Learned estimates of DFT results.

When BaTa2O6 (barium metatantalate) [#123] is calculated with ML-r2SCAN meta-GGA, the hole eff. mass is 2.09 m_0. We ran ML-r2SCAN meta-GGA on CuPt3Sc4 [#25] and found that its predicted E_gap is 0.00 eV. When paired Ga-on-Al and Al-on-Ga antisites in ordered Al0.75Ga0.25N [#8] (charge: 0) is calculated with ML-r2SCAN meta-GGA, the antisite pair formation energy (nearby sites) is -0.06 eV. We ran ML-r2SCAN+rVV10 with HSE06 band edges on LaNbO4(22-1) grown on Si(110) and found that its band offset VBM(film) − VBM(substrate) is -3.88 eV. When R-3m RbTbS2(10-14) on Cc Cu2GeS3(010) is calculated with ML-r2SCAN+rVV10 with HSE06 band edges (remark: 4f levels left out), the band offset VBM(film) − VBM(substrate) is -0.99 eV. We ran ML-r2SCAN meta-GGA on B2Mn2Sm [#70] and found that its bulk modulus B0 is 116 GPa. When the neutral zinc vacancy in Ni5Sc4Zn [#123] (Zn-rich) is calculated with ML-r2SCAN meta-GGA, the defect formation energy is 1.53 eV. When Mn6Ni16As7 [I4/mmm] is calculated with ML-HSE06 hybrid DFT, the predicted E_gap is 0.00 eV. We ran ML-r2SCAN meta-GGA on N and W on each other's sites in Ga2WN4 [P21] (charge: 0) and found that its antisite pair formation energy (nearby sites) is 8.38 eV. We ran ML-r2SCAN+rVV10 on a film of Na(110) on Si2N2O(110) (remark: this method failed a lab check) and found that its reversible work per unit area to separate the interface into two free surfaces is 1.45 J/m^2. We ran ML-r2SCAN meta-GGA on Ge3Se5 [#164] and found that its predicted E_gap is 0.00 eV. When CaZrO3/SrHf0.75Ti0.25O3 on Ba0.5Pb0.5TiO3(001) is calculated with an ML model of a dielectric-dependent hybrid+SOC (remark: this method failed a lab check), the band offset CBM(second layer) − CBM(first layer) is -1.14 eV.